# Surrogate-model predictions for materials that may not exist (not simulated directly)

Task: estimate the ML-r2SCAN with HSE06 band edges result for Pr_Ca in double perovskite tricalcium tellurate (in the growth that favours it most) (remark: further charges may be stable).
Answer: energy of defect formation with the Fermi level at the gap centre -0.11 eV

Q: What does ML-r²SCAN give for Au3 Sc1 Si1 (space group P4/nmm)?
A: The formation energy from the elements is -0.47 eV/atom.

Task: estimate the ML-HSE06 result for As3 Bi1 Mg2 Sn2 (space group C2).
Answer: predicted energy gap 0.73 eV

Q: What does ML-r²SCAN give for the Ta3Ba–a-Al2O3 interface (remark: a learned potential made the glass)?
A: The work of separation W_sep without relaxation is 1.88 J m⁻².

Task: estimate the ML-r2SCAN+rVV10 result for Rb2PbCl2Br2 (space group P21).
Answer: formation energy from the elements -1.78 eV/atom

Task: estimate the ML-r²SCAN result for neutral Va_Cu in Cu1 Pt1 W1 (space group C2/c) (Cu-rich).
Answer: formation energy E_f 1.43 eV

Q: What does ML-r²SCAN give for Al1 As4 Li1 Si2 (space group I-4)?
A: The high-frequency dielectric constant ε∞ (r2SCAN) is 9.4.

Q: What does ML-r2SCAN+rVV10 give for P42/mnm TaO2(100) on P4/mmm TiAl(101) (remark: this method failed a lab check)?
A: The work of interfacial separation is 2.55 J m⁻².

Task: estimate the ML-r2SCAN+U result for Co8 Cs2 F34 K7 (space group P-1).
Answer: electron band mass 45 mₑ

Q: What does ML-r2SCAN+rVV10 with HSE06 band edges give for Bi(0001) on Y2O3(110)?
A: The Schottky barrier Φn is 3.09 eV.

Q: What does ML-r²SCAN give for Bi2 F12 Zn1 (space group P-1)?
A: The electron band mass is 0.83 mₑ.

Q: What does ML-r2SCAN+rVV10 give for C15 PrPt2(100) on trigonal La2O2Se(0001) (remark: this method failed a lab check)?
A: The work of interfacial separation is 1.38 J m⁻².

Task: estimate the ML-r²SCAN result for Ce1 O6 Sn2 (space group Cmc21).
Answer: modulus of elasticity in shear 73 GPa

Q: What does ML-r2SCAN+rVV10 give for amorphous Hf54Co43Si3 oxide (remark: a learned potential made the glass)?
A: The tensile modulus is 128 GPa.

Task: estimate the ML-HSE06+SOC result for In0.4375Ga0.5625As0.5P0.5/InAs on InP(110) (remark: this method failed a lab check).
Answer: conduction-band edge of InAs above that of In0.4375Ga0.5625As0.5P0.5 -0.22 eV

Task: estimate the ML model of a dielectric-dependent hybrid+SOC result for a β-Al1.25Ga0.75O3/β-In0.25Ga1.75O3 heterostructure (substrate: β-Ga2O3(001)) (remark: this method failed a lab check).
Answer: valence-band edge of β-Al1.25Ga0.75O3 above that of β-In0.25Ga1.75O3 -0.19 eV

Q: What does ML-r2SCAN with HSE06 band edges give for La_i in Al3 Cu1 La1 O9 Ta1 (space group C2221) (remark: further charges may be stable)?
A: The (+/0) level relative to the valence band maximum is 2.55 eV.

Q: What does ML-r2SCAN with HSE06's shift give for a-Si0.63Ge0.37O0.615N0.923 (remark: a learned potential made the glass; this method failed a lab check)?
A: The predicted Tauc gap energy ET is 4.08 eV.

Task: estimate the ML model of the study of a defect (r2SCAN, against HSE06's band edges, with one trapped carrier's self-interaction removed) result for interstitial Cl in Ba2Si5N8 (space group Pmn21) (remark: further charges may be stable).
Answer: defect formation energy E_f (EF at midgap, most favorable chemical potentials) 6.10 eV

Task: estimate the ML-HSE06 result for Va_Bi in Bi1 Ca1 Na1 (space group P4/nmm) (remark: further charges may be stable).
Answer: (+/0) level relative to the valence band maximum 1.09 eV

Task: estimate the ML-HSE06+SOC result for an AlAs0.875P0.125/Zn0.6875Mg0.3125Se heterostructure (substrate: AlP(001)) (remark: this method failed a lab check).
Answer: conduction-band edge of Zn0.6875Mg0.3125Se above that of AlAs0.875P0.125 0.19 eV

Q: What does ML-HSE06 give for Ca4La2Sc2Se3O9 (space group R3m)?
A: The predicted energy gap is 1.77 eV.

Task: estimate the ML-GW (G₀W₀@r2SCAN) result for Ca3 In4 O9 (space group C2/m).
Answer: predicted energy gap 4.01 eV

Q: What does ML-r2SCAN+rVV10 give for the (10-1) C14H12N2O2 surface (space group P21/c)?
A: The ionization potential is 5.29 eV.